Estimates, from a fitted model

Columns: ML-estimated melting point [kelvin]; ML-estimated Young's modulus [GPa]; ML-estimated highest zone-centre phonon frequency [wavenumbers]; ML-estimated bulk modulus K [GPa]
Pd$_2$Nb$_3$ 1829 160 245 190
GaVSi 1474 220 419 130
MnK$_2$S$_3$ 950 28 439 24
HfAg2 1557 130 168 120
SrICl 975 34 187 31
SrZr2 1355 48 183 41
LuN$_2$ 1954 260 1103 180
Hf1.43Mn1.57 1801 160 229 130
Sr$_{0.2}$Sn$_{0.8}$B$_2$O$_3$F$_2$ 996 110 1091 59
GaLa 1420 79 173 54
SbF$_5$ 374 34 745 14
RhBr$_3$ [C2/m, #12] 716 34 250 23
WS$_{1.9}$Se$_{0.1}$ [P6$_3$/mmc, #194] 1655 100 453 58
IrF$_4$ 594 43 681 32
AgTi$_3$Cl$_{13}$ 442 17 440 13
Ca$_8$S$_{23}$ 1023 59 495 42
Br$_2$O$_5$ 378 28 895 17
Gd$_2$N$_4$O$_{13}$ 892 43 1463 44
K2GeP2S6 772 24 532 17
Co$_5$Ge$_3$ 1326 200 328 180
RbHgI3 [Cmcm] 576 16 166 13
Tl$_2$Cs$_4$As$_3$Cl$_{19}$ 607 15 360 13
HgNa$_2$H$_4$ 481 27 1464 16
Ir3NbMo4 [I4/mcm] 2316 320 262 300
Ni0.95Pt0.05 1686 220 294 190
IrIn$_2$Dy 1638 100 197 110
ErLiH$_4$ [I4$_1$/a, #88] 1074 100 1370 55
In$_3$Eu$_5$ 1171 41 127 27
BiTe4Br13 489 16 237 11
CaCs$_6$O$_4$ 912 23 362 24
PW2SF21 319 16 1112 12
AlSI 951 21 557 14